Machine-learning estimates, not calculations

ML-HSE06 gives La on Hf's site next to P on O's site in monoclinic HfO2 a complex binding energy for total charge -2 of -0.11 eV.